Machine-learning estimates for real and hypothetical materials (not calculations)

ML-DFT (r2SCAN) gives a (201)-oriented Ta8TlGeIr3Ru surface in P4/mmm a *OH adsorption energy ΔE from r2SCAN of -2.03 eV.
ML-r2SCAN+U gives RbFeAgMoF10 in P21 a m_h* of 13.0 m_e.
ML-DFT (r2SCAN) gives a-(TiO2)0.77(PbO)0.23 (remark: a learned potential made the glass) an ε_s of 31.1.
ML-DFT (r2SCAN) gives Cd3SeO2 in Cc a bulk elastic modulus of 79 GPa.
ML-DFT (r2SCAN) predicts that the (11-20) surface of NiRuRhIr in R3m has an electron work function of 4.87 eV.
ML-r2SCAN+rVV10 with HSE06 band edges gives cubic ErAuSn(100) grown on cubic Ge(111) (remark: 4f levels left out) a VBM of ErAuSn relative to Ge of 0.18 eV.
ML-r2SCAN+rVV10 gives Sr2PtZn3 in P-1 an unscreened plasma frequency of 3.60 eV.
ML-r2SCAN+rVV10 with HSE06 band edges gives cubic HfPdSn(110) grown on tetragonal MgF2(110) a VBM of HfPdSn relative to MgF2 of 6.72 eV.
ML-r2SCAN+rVV10 gives a (310)-oriented Rb2VTe3 surface in C2/m an ionisation energy of 4.09 eV.
ML-r2SCAN with HSE06 band edges gives a Hf_La center in La2Hf3O9 in I-42m (in the growth environment that most promotes this defect) (remark: further charges may be stable) a defect formation energy at mid-gap of -0.60 eV.
an ML model of a dielectric-dependent hybrid with spin–orbit coupling gives SrSn0.25Ti0.75O3/LaGa0.5Sc0.5O3 on Ba0.5Pb0.5TiO3(001) (remark: this method failed a lab check) a CBM of LaGa0.5Sc0.5O3 relative to SrSn0.25Ti0.75O3 of 2.84 eV.
ML-r2SCAN+rVV10 gives amorphous Ti66Te34 oxide (remark: a learned potential made the glass) a density (d) of 4.52 g/cc.
ML-DFT (r2SCAN) gives BaRhIrP2 in I-4m2 an E_form of -1.07 eV per atom.
ML-DFT (r2SCAN) gives MgIn2GaSi4Ir5 in P1 an unscreened plasma frequency of 2.21 eV.
ML-r2SCAN+rVV10 gives YIn3Te9 in P-421m a shear modulus of elasticity of 14.5 GPa.
ML-PBEsol with spin–orbit coupling predicts that GdH2 in Fm-3m has a resistivity ρ at 300 K of 22.3 μΩ cm.